Output of a DFT surrogate for real and hypothetical materials:

an ML model of a dielectric-dependent hybrid with spin–orbit coupling gives a β-AlGaO3/β-In2O3 heterostructure, coherently strained to (010)-oriented β-Al0.5Ga1.5O3 (remark: this method failed a lab check) a CBM of β-In2O3 relative to β-AlGaO3 of -2.64 eV.

an ML model of a dielectric-dependent hybrid with spin–orbit coupling gives a β-Ga2O3/β-AlGaO3 heterostructure, coherently strained to (010)-oriented β-In0.25Ga1.75O3 (remark: this method failed a lab check) a CBM of β-AlGaO3 relative to β-Ga2O3 of 1.02 eV.

an ML model of a dielectric-dependent hybrid with spin–orbit coupling gives a Sr0.5Ca0.5TiO3/CaHfO3 heterostructure, coherently strained to (001)-oriented SrHf0.5Sn0.5O3 (remark: this method failed a lab check) a CBM of CaHfO3 relative to Sr0.5Ca0.5TiO3 of 2.47 eV.

an ML model of a dielectric-dependent hybrid with spin–orbit coupling gives a β-ScInO3/β-AlIn0.5Ga0.5O3 heterostructure, coherently strained to (010)-oriented β-Ga2O3 (remark: this method failed a lab check) a CBM of β-AlIn0.5Ga0.5O3 relative to β-ScInO3 of -0.26 eV.

an ML model of a dielectric-dependent hybrid with spin–orbit coupling predicts that a β-Al0.75In0.25GaO3/β-Al1.5Ga0.5O3 heterostructure, coherently strained to (−201)-oriented β-Al1.5Ga0.5O3 (remark: this method failed a lab check) has a CBM of β-Al1.5Ga0.5O3 relative to β-Al0.75In0.25GaO3 of 0.85 eV.

an ML model of a dielectric-dependent hybrid with spin–orbit coupling gives a NaTaO3/Ca0.5Pb0.5SnO3 heterostructure, coherently strained to (001)-oriented SrTiO3 (remark: this method failed a lab check) a CBM of Ca0.5Pb0.5SnO3 relative to NaTaO3 of 0.26 eV.

an ML model of a dielectric-dependent hybrid with spin–orbit coupling predicts that PbHf0.25Sn0.75O3/LaAl0.5Y0.5O3 on BaSnO3(001) (remark: this method failed a lab check) has a CBM of LaAl0.5Y0.5O3 relative to PbHf0.25Sn0.75O3 of 2.51 eV.

an ML model of a dielectric-dependent hybrid with spin–orbit coupling predicts that a Ba0.5Pb0.5HfO3/PbSnO3 heterostructure, coherently strained to (001)-oriented SrTiO3 (remark: this method failed a lab check) has a CBM of PbSnO3 relative to Ba0.5Pb0.5HfO3 of -0.82 eV.

an ML model of a dielectric-dependent hybrid with spin–orbit coupling predicts that a BaTiO3/Sr0.5Pb0.5Zr0.25Sn0.75O3 heterostructure, coherently strained to (001)-oriented KTaO3 (remark: this method failed a lab check) has a CBM of Sr0.5Pb0.5Zr0.25Sn0.75O3 relative to BaTiO3 of 1.38 eV.

an ML model of a dielectric-dependent hybrid with spin–orbit coupling gives β-In0.25Ga1.75O3/β-Al1.25In0.5Ga0.25O3 on β-Ga2O3(−201) (remark: this method failed a lab check) a CBM of β-Al1.25In0.5Ga0.25O3 relative to β-In0.25Ga1.75O3 of 0.67 eV.

an ML model of a dielectric-dependent hybrid with spin–orbit coupling predicts that a β-Al0.25In0.25Ga1.5O3/β-Al0.75Ga1.25O3 heterostructure, coherently strained to (010)-oriented β-Al0.5Ga1.5O3 (remark: this method failed a lab check) has a CBM of β-Al0.75Ga1.25O3 relative to β-Al0.25In0.25Ga1.5O3 of 0.84 eV.

an ML model of a dielectric-dependent hybrid with spin–orbit coupling predicts that a Sr0.5Pb0.5TiO3/BaSnO3 heterostructure, coherently strained to (001)-oriented BaSnO3 (remark: this method failed a lab check) has a CBM of BaSnO3 relative to Sr0.5Pb0.5TiO3 of -0.83 eV.

an ML model of a dielectric-dependent hybrid with spin–orbit coupling gives a β-AlIn0.25Ga0.75O3/β-Al1.5Ga0.5O3 heterostructure, coherently strained to (−201)-oriented β-Ga2O3 (remark: this method failed a lab check) a CBM of β-Al1.5Ga0.5O3 relative to β-AlIn0.25Ga0.75O3 of 0.55 eV.

an ML model of a dielectric-dependent hybrid with spin–orbit coupling gives a β-Al0.25In0.5Ga1.25O3/β-Al1.25In0.5Ga0.25O3 heterostructure, coherently strained to (010)-oriented β-Al0.75Ga1.25O3 (remark: this method failed a lab check) a CBM of β-Al1.25In0.5Ga0.25O3 relative to β-Al0.25In0.5Ga1.25O3 of 0.73 eV.

an ML model of a dielectric-dependent hybrid with spin–orbit coupling predicts that a β-Ga2O3/β-AlGaO3 heterostructure, coherently strained to (001)-oriented β-Al1.25Ga0.75O3 (remark: this method failed a lab check) has a CBM of β-AlGaO3 relative to β-Ga2O3 of 1.03 eV.

an ML model of a dielectric-dependent hybrid with spin–orbit coupling predicts that a β-Al1.25In0.5Ga0.25O3/β-Al0.5Ga1.5O3 heterostructure, coherently strained to (001)-oriented β-Ga2O3 (remark: this method failed a lab check) has a CBM of β-Al0.5Ga1.5O3 relative to β-Al1.25In0.5Ga0.25O3 of -0.06 eV.